Rough figures, taken from calculations and perturbed at random

1. 4H-SiC, C on Si's site next to N on C's site: approximate HSE06 thermodynamic charge transition level (0/-1) from the valence band 3.3 eV
2. α-quartz SiO2, nearest-neighbor pair of a F interstitial and interstitial F: approximate HSE06 (remark: the host may rearrange around F_i–F_i(0)) transition level above valence band (0/-2) 3.55 eV